Machine-learning estimates for real and hypothetical materials.

We ran ML-r2SCAN+rVV10 on AcSi₃N₅ (space group P2₁2₁2₁) and found that its shear modulus μ is 107 GPa.

We ran ML-DFT-HSE06 on Lu₂(SeO₃)₃ (space group P6₃/m) and found that its estimated band gap is 6.00 eV.

When a-Sn–P–Se (3 at.% Sn, 7 at.% P and 90 at.% Se) is calculated with ML-r2SCAN+rVV10 (remark: a learned potential made the glass), the energy of formation ΔE_f is 0.06 eV per atom.

When MnGa(AsF₆)F₆ (100) (space group P1) (from the bulk band edges) is calculated with ML-r2SCAN+U, the VBM depth below vacuum is 9.95 eV.

When amorphous Mg59Fe41 oxide is calculated with ML-DFT-r2SCAN (remark: a learned potential made the glass), the static dielectric constant is 12.2.

When amorphous Hf42Nb28Al18Si12 oxide is calculated with ML-r2SCAN+rVV10 (remark: a learned potential made the glass), the elastic modulus is 111 GPa.

When amorphous Al₀.₆Hf₀.₄O₁.₇/Si is calculated with ML-r2SCAN with hybrid band edges (remark: a learned potential made the glass; this method failed a lab check), the ΔE_c (Al₀.₆Hf₀.₄O₁.₇ relative to Si) is 1.60 eV.

When SrSn₃Se₄ (space group C2/c) is calculated with ML-DFT-r2SCAN, the bulk modulus B is 37.7 GPa.

When Nb₃₆ZnGeO₃₇ (space group Cmmm) is calculated with ML-DFT-r2SCAN, the shear modulus μ is 132 GPa.

When a-As–Te–S (39 at.% As, 51 at.% Te and 10 at.% S) is calculated with an ML model of a learned potential, the ρ_mass is 5.12 g/cm^3.

When Rb2BaSnTe4 (space group P21212) is calculated with ML-r2SCAN+rVV10, the E_f is -1.15 eV per atom.

When Tl₂ZnSnSe₄ (space group I4̄2m) (T = 300 K) is calculated with ML-r2SCAN+rVV10, the lattice contribution to thermal conductivity in the isotopically pure limit is 0.57 W/(m K).

When Mg on O's site in KNa2VO4 (space group I-42m) is calculated with an ML model of the study of a defect (r2SCAN, against HSE06's band edges) (remark: further charges may be stable), the ΔE_f of the defect at midgap under optimal growth conditions for its formation is 2.41 eV.

When Cs₂₁K₇Tl₄Hg₁₆Te₁₆ (space group P1) (T = 300 K) is calculated with ML-DFT-r2SCAN, the lattice contribution to thermal conductivity in the isotopically pure limit is 0.240 W/(m K).

When Ge(As) in rhodium diarsenide (RhAs₂) (space group P2₁/c) is calculated with ML-DFT-HSE06 (remark: further charges may be stable), the acceptor ionization energy (0/-1) is 0.00 eV.

We ran ML-DFT-r2SCAN on C₅H₁₂MgN₂O₉ (031̄) (space group P1̄) (from the bulk band edges) and found that its VBM depth below vacuum is 6.72 eV.

We ran ML-r2SCAN with HSE06 band edges on ZrZn on 6H-SiC(0001) (remark: this method failed a lab check) and found that its Schottky barrier height for electrons is 0.96 eV.

When Aea2 Si2CN4(100) on I-42d CuAlS2(110) is calculated with ML-r2SCAN+rVV10 with HSE06 band edges, the valence band step from CuAlS₂ to Si₂CN₄ is -1.50 eV.

We ran ML-r2SCAN with HSE06 band edges on Pt3Zn on β-Ga2O3(100) (remark: this method failed a lab check) and found that its Schottky barrier height for electrons is 0.76 eV.

We ran ML-DFT-r2SCAN on SrZn₃(CO₃)₄ (space group R32) and found that its electronic part of the relative permittivity (ε_el) is 3.01.

When MnTaN (space group P4/nmm) is calculated with ML-DFT-r2SCAN, the orientation-averaged linear expansion coefficient α(300 K) is 7.1 ×10⁻⁶ K⁻¹.

When H interstitial migration in C₃H₈ClNO₄ (space group P2₁/c) (ion charge: 2, path: the easiest) is calculated with ML-r2SCAN+rVV10 on a learned potential's paths, the migration energy barrier is 0.37 eV.

When O vacancy in Ca3SiO (space group Pnma) is calculated with ML-DD-RSH-CAM (remark: further charges may be stable), the trap level E_t − E_v (+1/0) is 0.18 eV.

We ran ML-DFT-HSE06 on Gd₂MgTiO₆ (space group R3) and found that its static dielectric constant is 23.3.